Formula	Symmetry	Method	Birefringence δ
cubic Cs2GeF6 (caesium hexafluorogermanate)	Fm-3m, cubic	ML-HSE06	0.00
monoclinic FeV3Mg4Rb3O10	C2/m, monoclinic	ML-r2SCAN+U and HSE06	0.14